These calculated values have been blurred a little, so none is exact.

The approximate r²SCAN with HSE06 band edges n-type Schottky barrier height for the Au/AlGaN₂ (0001̄) contact (remark: this method failed its lab check) is 3.16 eV.
Next is the Fᵢ-Cl_O complex in monoclinic ZrO₂ (remark: F_i(+1) can rearrange into a lower defect; F_i can rearrange into a lower defect), where approximate PBE0 puts the binding energy of the complex (Cl_O⁺ + Fᵢ⁺ ⇌ (Cl_O-Fᵢ)²⁺, isolated defects minus complex) at about 2.2 eV.
The impurity energy difference (In₀.₅Al₀.₅As bulk minus InP bulk) for the In₀.₅Al₀.₅As/InP(001) heterojunction with an interfacial F interstitial (sheet concentration of 1.43×10¹⁴ atoms/cm²), according to approximate r2SCAN meta-GGA, is -0.59 eV.
Using approximate r2SCAN meta-GGA, we find that the three-dimensional migration energy for calcium hopping between interstitial positions in diamond-cubic C (charge state +2, unpaired electrons: 2) (remark: In r2SCAN a form with the displaced host atom further from the guest, or the host further rearranged, lies up to 0.6 eV below the lowest compact form; If the spin changes on the way, to 0 unpaired electrons, the barrier in r2SCAN could be as low as 2.29 eV, or lower if opposite spins part; If the spin changes on the way, to 0 unpaired electrons, the barrier in HSE06 could be as low as 2.50 eV, or lower if opposite spins part) is 2.57 eV.
Question: For Pt migration by the vacancy mechanism in Au (Fm-3m, fcc, on Au's site, paired with a vacancy of Au), what is the single-vacancy formation energy in approximate r2SCAN meta-GGA? Answer: 0.3 eV.
